Estimated by a model fitted to DFT

surrogate HSE06 run on monoclinic HfO2 [P21/c], first-neighbour pair formed by an extra Na atom between lattice sites and an empty Hf lattice site finished: complex binding energy, v_Hf(+1) + Na_i(+1) → v_Hf–Na_i(+2) = 1.48 eV